Throughout this document, values are a machine-learned model's estimates of what the named functional would produce, not calculations or measurements. Some random noise has been added.

Going by estimated HSE06, the total binding energy (energy released on assembling the neutral cluster from isolated neutral defects) for a dopant-vacancy complex of composition InBe2V in Ge (Fd-3m) should be 2.11 eV.
Estimated defect binding energy (pair and separate parts all uncharged, positive means bound) for an interstitial Sc atom in the first coordination shell of the C_i defect in SiGe (F-43m) (estimated HSE06): 1.3 eV.
Next is silicon containing an extra N atom between lattice sites and Fe on the Si sublattice as nearest neighbours (remark: all defects neutral), where estimated HSE06 puts the pairwise binding energy at about 1.6 eV.
The pair binding energy (energy of the isolated neutral defects minus that of the neutral pair) for O on a host lattice site directly beside the Nb interstitial in germanium, according to estimated HSE06, is about 3.1 eV.
The predicted interstitial trapping energy for a vacancy decorated with two Be on adjacent substitutional sites in germanium after capturing the W interstitial (remark: all defects neutral), using estimated HSE06, is about 2.7 eV.
Modelling SiGe (F-43m) with Mg on the Si sublattice sitting right next to In substituting for Ge with estimated HSE06, one finds that the neutral complex binding energy is 0.3 eV.
The estimated HSE06 functional places the neutral complex binding energy for germanium with substitutional Y sitting right next to the Mo_i defect at 2.6 eV.
With estimated HSE06, the binding energy (separated minus paired, all defects neutral) for the first-neighbour pair formed by O at an interstitial site and Ga substituting for Ge in SiGe (F-43m) is 0.4 eV.
At the estimated HSE06 level, the defect-pair binding energy (all species neutral, positive for attraction) for a single Mn atom replacing Si immediately neighbouring substitutional In on the Si site in Si (Fd-3m) is 0.30 eV.
Turning to germanium containing an interstitial vanadium atom attached to a vacancy decorated with two Be on adjacent substitutional sites, the estimated HSE06 interstitial detachment energy (cost of moving the added interstitial far from the cluster, all species neutral) amounts to 2.1 eV.
Method: estimated HSE06; property: neutral-pair binding energy; structure: the As-on-Ge substitution paired with the Na interstitial at nearest-neighbour distance in germanium; value: 0.1 eV.
The estimated HSE06 value of the pairing energy (isolated neutral defects minus neutral pair, positive if bound) for one Hf atom in an interstitial position directly beside substitutional F on the Si site in Si (Fd-3m) is 3.06 eV.
Density functional theory with estimated HSE06 puts the pair binding energy (energy of the isolated neutral defects minus that of the neutral pair) for Ge containing As substituting for Ge and an extra H atom between lattice sites as nearest neighbours at about 0.6 eV.
The interstitial trapping energy (energy before capture minus energy after, neutral charge states throughout) that estimated HSE06 assigns to an extra Mn atom between lattice sites added to a vacancy decorated with one Se on adjacent substitutional sites in germanium is about 3.7 eV.
Entry for interstitial H next to interstitial F in SiGe, ordered as zinc blende (the real alloy is random) (remark: all defects neutral): estimated HSE06 binding energy = about 1.4 eV.
